Machine-learning estimates, not calculations

cubic HoTl(111) with a full-Heusler Co2MnSn(111) overlayer; surrogate r2SCAN+rVV10; work per unit area to separate the interface into two free surfaces: 3.4 J m-2
Fd-3m MgAl2O4(100) on Fm-3m KF(100); surrogate r2SCAN+rVV10; work per unit area to separate the interface into two free surfaces: 0.9 J m-2
P-3m1 BaMg2Bi2(0001) on I-42d CdSnP2(110); surrogate r2SCAN+rVV10; work per unit area to separate the interface into two free surfaces: 0.8 J m-2
monoclinic AlNbO4(001) with a monoclinic Ga2O3(100) overlayer; surrogate r2SCAN+rVV10; work per unit area to separate the interface into two free surfaces: 0.8 J m-2
orthorhombic Ti6Ge5(010) with a rhombohedral perovskite LaCuO3(10-14) overlayer; surrogate r2SCAN+rVV10; work per unit area to separate the interface into two free surfaces: 4.9 J m-2
tetragonal Ba2ZrO4(001) with a marcasite-type NiSb2(101) overlayer; surrogate r2SCAN+rVV10 (remark: this method failed a lab check: work of separation); work per unit area to separate the interface into two free surfaces: 0.5 J m-2
rhombohedral TlErS2(0001) with a hexagonal Nb2GaC(0001) overlayer; surrogate r2SCAN+rVV10 (remark: this method failed a lab check: work of separation); work per unit area to separate the interface into two free surfaces: 1.3 J m-2
orthorhombic Au2O3(010) with an orthorhombic NbB(111) overlayer; surrogate r2SCAN+rVV10 (remark: this method failed a lab check: work of separation); work per unit area to separate the interface into two free surfaces: 4.7 J m-2
cubic PbS(110) with a MAX-phase V2GaC(10-10) overlayer; surrogate r2SCAN+rVV10 (remark: this method failed a lab check: work of separation); work per unit area to separate the interface into two free surfaces: 1.1 J m-2
orthorhombic OsP2(010) with a tetragonal K2UO4(001) overlayer; surrogate r2SCAN+rVV10; work per unit area to separate the interface into two free surfaces: 0.3 J m-2
tetragonal Rb2HgO2(110) with an orthorhombic PtSi(011) overlayer; surrogate r2SCAN+rVV10 (remark: this method failed a lab check: work of separation); work per unit area to separate the interface into two free surfaces: 1.5 J m-2
film of Os(0001) on TaN-terminated TaN(0001) (ε-TaN structure); surrogate r2SCAN+rVV10 (remark: this method has passed no lab check, and failed one on pairs that react); reversible work per unit area to separate the interface into two free surfaces: 3.5 J m-2